{"formula": "melt-quenched amorphous Si-Al-Zr-O (cation ratio Si:Al:Zr = 46:39:15)", "xc": "ML-r2SCAN", "remark": "a learned potential made the glass", "εs": 7.07}
{"formula": "amorphous Ta51As49 oxide", "xc": "ML-r2SCAN", "remark": "a learned potential made the glass", "εs": 13.8}
{"formula": "melt-quenched amorphous Si17.9Sr15.4Al8.3O47.2N11.1", "xc": "ML-r2SCAN", "remark": "a learned potential made the glass", "εs": 9.5}
{"formula": "melt-quenched amorphous In-Sn-Zn-Zr-O (cation ratio In:Sn:Zn:Zr = 53:21:17:9)", "xc": "ML-r2SCAN", "remark": "a learned potential made the glass", "εs": 16.4}
{"formula": "melt-quenched amorphous Ta-W-Hf-Sr-O (cation ratio Ta:W:Hf:Sr = 32:31:27:10)", "xc": "ML-r2SCAN", "remark": "a learned potential made the glass", "εs": 13.5}
{"formula": "amorphous In88Zr6Fe6 oxide", "xc": "ML-r2SCAN", "remark": "a learned potential made the glass", "εs": 16.8}
{"formula": "melt-quenched amorphous Hf-Si-La-O (cation ratio Hf:Si:La = 68:25:7)", "xc": "ML-r2SCAN", "remark": "a learned potential made the glass", "εs": 14.6}
{"formula": "melt-quenched amorphous Te-Hf-Zn-O (cation ratio Te:Hf:Zn = 70:24:6)", "xc": "ML-r2SCAN", "remark": "a learned potential made the glass", "εs": 17.8}
{"formula": "melt-quenched amorphous Si-Al-Zr-O (cation ratio Si:Al:Zr = 65:28:7)", "xc": "ML-r2SCAN", "remark": "a learned potential made the glass", "εs": 5.24}
{"formula": "melt-quenched amorphous Al-Si-B-Sr-O (cation ratio Al:Si:B:Sr = 37:33:16:14)", "xc": "ML-r2SCAN", "remark": "a learned potential made the glass", "εs": 6.41}
{"formula": "amorphous Ta58La17Nb16Ti9 oxide", "xc": "ML-r2SCAN", "remark": "a learned potential made the glass", "εs": 20.8}
{"formula": "melt-quenched amorphous Al-Ge-O (cation ratio Al:Ge = 84:16)", "xc": "ML-r2SCAN", "remark": "a learned potential made the glass", "εs": 8.9}
{"formula": "melt-quenched amorphous Ti-Ta-Zr-Te-O (cation ratio Ti:Ta:Zr:Te = 66:25:5:4)", "xc": "ML-r2SCAN", "remark": "a learned potential made the glass", "εs": 26.5}
{"formula": "melt-quenched amorphous Sc24.7Si8.6Ta7.8O28.8N30", "xc": "ML-r2SCAN", "remark": "a learned potential made the glass", "εs": 20.8}
{"formula": "amorphous Si75Sr25 oxide", "xc": "ML-r2SCAN", "remark": "a learned potential made the glass", "εs": 6.39}
{"formula": "melt-quenched amorphous Nb-Si-Zr-O (cation ratio Nb:Si:Zr = 71:21:8)", "xc": "ML-r2SCAN", "remark": "a learned potential made the glass", "εs": 16.7}